These calculated values have been blurred a little, so none is exact.

Based on approximate r²SCAN, the GB segregation energy at the energetically preferred site for a solid solution of palladium in silver at a temperature of 450 K is estimated at about 0.00 eV.
For a Ta-for-Hf substitution neighboring a Zr-for-Hf substitution (Ta_Hf–Zr_Hf) in polar orthorhombic HfO₂ (Pca2₁), approximate PBE0 gives the transition level ε(+/0) measured from the VBM as 5.26 eV.
Result for substitutional P neighboring Ni in an interstitial position (P_Si–Niᵢ) in c-Si, approximate HSE level, complex binding energy for neutral defects (> 0 is attractive): about -0.5 eV.
For a system consisting of S in place of Ge at the interface of GaAs on Ge(001) (1.55×10¹⁴ per cm²), the approximate r²SCAN ΔE (substituting for Ge in Ge atomic layer 2, relative to the main interface site) is -0.1 eV.
The predicted valence band lineup (GeSe measured from BiI₃) for a BiI₃/GeSe van der Waals heterostructure (remark: this method failed a lab check: barrier for holes), using approximate r2SCAN+rVV10 with HSE06 band edges, is about 1.64 eV.
Going by approximate r²SCAN, the lowest energy found at a separation of 4.57 Å relative to the nearest-neighbor pair (charge state +1) for an Al-for-Zn substitution neighboring a S-for-O substitution (Al_Zn–S_O) in B4 ZnO should be about -0.44 eV.
